ML-r²SCAN+rVV10 predicts that C49-structured TiSi2 (111) covered by Au (111) (remark: this method failed a lab check) has a work of separation (WoS) of 2.15 J m⁻².

ML-r²SCAN+rVV10 gives ZrO2-ended BaZrO3 (001) covered by W (110) (remark: this method failed a lab check) a work of separation (WoS) of 1.68 J m⁻².

ML-r²SCAN+rVV10 gives SrMoO4 (001) covered by Ga (010) (remark: this method failed a lab check) a work of separation (WoS) of 0.54 J m⁻².

ML-r²SCAN+rVV10 predicts that RuSi (110) covered by Ca (111) (remark: this method failed a lab check) has a work of separation (WoS) of 2.37 J m⁻².

ML-r²SCAN+rVV10 gives ZrC (001) covered by Pd (111) (remark: this method failed a lab check) a work of separation (WoS) of 3.24 J m⁻².

ML-r²SCAN+rVV10 gives TaSi2 (10−11) covered by CuZn (110) (remark: this method failed a lab check) a work of separation (WoS) of 2.82 J m⁻².

ML-r²SCAN+rVV10 gives Cu(001) on BaO-ended BaSnO3(001) (cubic perovskite structure) (remark: this method failed a lab check) a work of separation (WoS) of 0.74 J m⁻².

ML-r²SCAN+rVV10 predicts that LaAlO3 (10−10) covered by Al (001) (remark: this method failed a lab check) has a work of separation (WoS) of 1.07 J m⁻².